ML-HSE gives I at the Te position in ordered Mg0.5Zn0.5Te (No. 115) (remark: further charges may be stable) a (0/-1) CTL above the VBM of 2.61 eV.

ML-r²SCAN predicts that Fe6Si2N (No. 139) has an estimated electronic band gap of 0.00 eV.